Machine-learning estimates, not calculations

Task: estimate the ML-r2SCAN+rVV10 result for the orthorhombic ScGe(010)/rhombohedral SrCN₂(01-12) interface (remark: this method failed a lab check: work of separation).
Answer: work of separation 1.22 J/m²

Q: What does ML-r2SCAN+rVV10 give for the fcc Pb(111)/cubic LaNi₂(111) interface?
A: The work of separation is 2.04 J/m².